Estimates from a network trained on simulations for possibly hypothetical materials:

At the ML model of a dielectric-dependent hybrid + spin-orbit coupling level, the β-Ga2O3–β-AlGaO3 heterointerface (substrate: β-Al1.25Ga0.75O3(001)) (remark: this method failed a lab check) shows a valence band discontinuity ΔEv (positive if higher in β-Ga2O3) of 0.11 eV.
According to an ML model of a dielectric-dependent hybrid + spin-orbit coupling, the SrSnO3–SrxPb1−xZrO3 (x = 0.5) heterointerface (substrate: K0.5Ag0.5TaO3(001)) (remark: this method failed a lab check) has a valence band discontinuity ΔEv (positive if higher in SrSnO3) of -1.66 eV.
According to an ML model of a dielectric-dependent hybrid + spin-orbit coupling, the SrxPb1−xHfO3 (x = 0.5)–BaSnxGe1−xO3 (x = 0.5) heterointerface (substrate: KTa0.25Nb0.75O3(001)) (remark: this method failed a lab check) has a valence band discontinuity ΔEv (positive if higher in Sr0.5Pb0.5HfO3) of 1.01 eV.
According to an ML model of a dielectric-dependent hybrid + spin-orbit coupling, the β-AlxIn1−xGaO3 (x = 0.75)–β-(ScxLu1−x)2O3 (x = 0.625) heterointerface (substrate: β-Ga2O3(−201)) (remark: this method failed a lab check) has a valence band discontinuity ΔEv (positive if higher in β-Al0.75In0.25GaO3) of -0.48 eV.
At the ML model of a dielectric-dependent hybrid + spin-orbit coupling level, the β-(AlxGa1−x)2O3 (x = 0.125)–β-Al0.75In0.5Ga0.75O3 heterointerface (substrate: β-Al0.75Ga1.25O3(−201)) (remark: this method failed a lab check) shows a valence band discontinuity ΔEv (positive if higher in β-Al0.25Ga1.75O3) of -0.38 eV.
According to an ML model of a dielectric-dependent hybrid + spin-orbit coupling, the β-AlInxGa1−xO3 (x = 0.5)–β-AlGaO3 heterointerface (substrate: β-Al1.25In0.5Ga0.25O3(010)) (remark: this method failed a lab check) has a valence band discontinuity ΔEv (positive if higher in β-AlIn0.5Ga0.5O3) of -0.06 eV.
According to an ML model of a dielectric-dependent hybrid + spin-orbit coupling, the β-(AlxGa1−x)2O3 (x = 0.375)–β-Al1.25In0.25Ga0.5O3 heterointerface (substrate: β-Al0.25Ga1.75O3(001)) (remark: this method failed a lab check) has a valence band discontinuity ΔEv (positive if higher in β-Al0.75Ga1.25O3) of 0.15 eV.
At the ML model of a dielectric-dependent hybrid + spin-orbit coupling level, the LaLuO3–LaYO3 heterointerface (substrate: PbTiO3(001)) (remark: this method failed a lab check) shows a valence band discontinuity ΔEv (positive if higher in LaLuO3) of 0.38 eV.
According to an ML model of a dielectric-dependent hybrid + spin-orbit coupling, the β-(AlxGa1−x)2O3 (x = 0.75)–β-Al1.25In0.5Ga0.25O3 heterointerface (substrate: β-Al0.5In0.25Ga1.25O3(010)) (remark: this method failed a lab check) has a valence band discontinuity ΔEv (positive if higher in β-Al1.5Ga0.5O3) of 0.01 eV.
According to an ML model of a dielectric-dependent hybrid + spin-orbit coupling, the β-(AlxGa1−x)2O3 (x = 0.75)–β-AlxIn1−xGaO3 (x = 0.75) heterointerface (substrate: β-Al0.25Ga1.75O3(010)) (remark: this method failed a lab check) has a valence band discontinuity ΔEv (positive if higher in β-Al1.5Ga0.5O3) of -0.15 eV.
According to an ML model of a dielectric-dependent hybrid + spin-orbit coupling, K0.5Na0.5Nb0.5Sb0.5O3/CaSnO3 on Na0.5Ag0.5SbO3(001) (remark: this method failed a lab check) has a valence band discontinuity ΔEv (positive if higher in K0.5Na0.5Nb0.5Sb0.5O3) of 0.21 eV.
According to an ML model of a dielectric-dependent hybrid + spin-orbit coupling, the β-Al0.75In0.5Ga0.75O3–β-AlGaO3 heterointerface (substrate: β-Al0.75In0.25GaO3(010)) (remark: this method failed a lab check) has a valence band discontinuity ΔEv (positive if higher in β-Al0.75In0.5Ga0.75O3) of 0.06 eV.
According to an ML model of a dielectric-dependent hybrid + spin-orbit coupling, the LaScO3–PbTiO3 heterointerface (substrate: SrTiO3(001)) (remark: this method failed a lab check) has a valence band discontinuity ΔEv (positive if higher in LaScO3) of -1.06 eV.
At the ML model of a dielectric-dependent hybrid + spin-orbit coupling level, the LaAlxLu1−xO3 (x = 0.75)–K0.5Ag0.5Nb0.75Sb0.25O3 heterointerface (substrate: SrTiO3(001)) (remark: this method failed a lab check) shows a valence band discontinuity ΔEv (positive if higher in LaAl0.75Lu0.25O3) of 0.02 eV.
According to an ML model of a dielectric-dependent hybrid + spin-orbit coupling, the β-Al1.5In0.25Ga0.25O3–β-(AlxGa1−x)2O3 (x = 0.375) heterointerface (substrate: β-Al0.5In0.5GaO3(−201)) (remark: this method failed a lab check) has a valence band discontinuity ΔEv (positive if higher in β-Al1.5In0.25Ga0.25O3) of -0.14 eV.
At the ML model of a dielectric-dependent hybrid + spin-orbit coupling level, the LaxBi1−xScO3 (x = 0.5)–CaSnO3 heterointerface (substrate: Ba0.5Pb0.5TiO3(001)) (remark: this method failed a lab check) shows a valence band discontinuity ΔEv (positive if higher in La0.5Bi0.5ScO3) of 1.66 eV.